Estimates, from a fitted model

For each compound: ML-estimated band gap [eV]; ML-estimated Debye temperature [K]; ML-estimated static dielectric constant; ML-estimated thermal conductivity [W/(m K)]; ML-estimated highest phonon frequency [cm⁻¹]
V4Sn0.05Ge0.95S8: 0.35, 380, 13.2, 2.14, 450
Sn0.94Si0.06S2: 2.23, 230, 13.4, 2.95, 410
BiMnAsO5: 2.67, 310, 13.8, 1.85, 880
Li2Sn0.97Ga0.04I5.96: 1.48, 130, 9.3, 0.72, 270
Sc0.19Al0.81N: 5.21, 810, 13.2, 7.9, 810
Gd1.2Sc2.8S6: 1.81, 350, 20.7, 1.74, 370
Sr2CuIrO6: 0.61, 320, 20.5, 2.43, 710
CsLaMgS3: 3.74, 210, 10.9, 1.01, 350
CaCdGeTe4: 1.05, 160, 15.2, 0.67, 250
Cd0.14Hg0.86Te [F-43m, No. 216]: 0.14, 140, 19.4, 0.91, 150
EuCu1.98K0.02SnSe4: 1.58, 200, 13.1, 1.11, 240
Tl4Hg3Sb2As8O20: 2.69, 190, 13.7, 0.85, 790
Bi2Te1.98S1.02: 0.27, 170, 77, 0.96, 190
HoBS3: 2.80, 320, 13.3, 1.93, 840
LiBe2Fe3O7: 2.06, 640, 15.5, 7.2, 870
Ca3Ta2O8: 4.76, 430, 18.7, 2.46, 850
La2CdSe4: 1.92, 200, 16.1, 1.25, 210
Ba3InSe0.75S3.25Cl: 3.21, 220, 12.6, 0.87, 340
RbDy1.6Er0.4AsS7: 2.38, 230, 10.9, 0.83, 460
Ge0.2Te0.07Pb0.93Se0.8: 0.50, 160, 102, 0.467, 170
ErBiMo0.02W1.98O9: 3.22, 320, 26.4, 1.48, 940
HoFe0.8Cr0.2O3: 1.98, 470, 24.0, 3.39, 680
Pb0.87Sr0.13Se: 0.54, 180, 165, 0.89, 86
CuAl0.17Ga0.83Te2: 1.39, 230, 11.6, 4.18, 290
YAs2ClO4: 3.44, 330, 13.4, 2.36, 720
LiTiTl3Te4: 0.97, 120, 23.4, 0.433, 340
Ba2Ge0.3Si0.7Se2S2: 2.95, 210, 11.6, 0.80, 530
HfBi2ClN3: 1.47, 230, 42.1, 2.14, 710
SnSe0.16S1.84: 1.97, 230, 14.1, 2.82, 340
Cs2LuSn4O10F: 3.89, 350, 12.7, 1.79, 830
ZnSb0.3Al0.7: 0.74, 300, 23.6, 23.2, 270
KLu(SeO4)2: 4.82, 290, 8.3, 2.32, 940